Estimates from a network trained on simulations for real and hypothetical materials (not simulated directly):

According to ML-r2SCAN+rVV10, V(110) on TiC(110) (rock salt structure) has an interfacial spacing d of 1.34 Å.
According to ML-r2SCAN+rVV10, a Pd(001)/B-ended ZrB$_2$(0001) (aluminium diboride structure) stack has an interfacial spacing d of 1.81 Å.
According to ML-r2SCAN+rVV10, a CoAl(110)/Si$_3$N$_4$(10$\bar{1}$0) (α-silicon nitride structure) stack has an interfacial spacing d of 1.83 Å.
At the ML-r2SCAN+rVV10 level, an In(101)/Ti$_2$N(111) (anti-rutile structure) stack shows an interfacial spacing d of 2.33 Å.
According to ML-r2SCAN+rVV10, a Ce(001)/Si-ended Ti$_3$SiC$_2$(0001) (312 MAX structure) stack has an interfacial spacing d of 2.21 Å.
According to ML-r2SCAN+rVV10, a Cu$_3$Au(111)/MoO$_2$(010) (tugarinovite structure) stack has an interfacial spacing d of 1.83 Å.
At the ML-r2SCAN+rVV10 level, Sb(0001) on SrSnO3(001) (orthorhombic perovskite structure) shows an interfacial spacing d of 1.95 Å.
According to ML-r2SCAN+rVV10, a Mo(110)/V-ended V$_2$AlC(0001) (211 MAX structure) stack has an interfacial spacing d of 2.29 Å.
According to ML-r2SCAN+rVV10, an Ag(001)/CoSi(001) (FeSi structure) stack has an interfacial spacing d of 2.06 Å.
According to ML-r2SCAN+rVV10, a Pb(111)/N-ended TaN(10$\bar{1}$2) (tungsten carbide structure) stack has an interfacial spacing d of 2.05 Å.
According to ML-r2SCAN+rVV10, a Ga(010)/BaWO$_4$(001) (scheelite structure) stack has an interfacial spacing d of 2.03 Å.
According to ML-r2SCAN+rVV10, a Cu(001)/Al-ended Ta$_2$AlC(0001) (211 MAX structure) stack has an interfacial spacing d of 1.94 Å.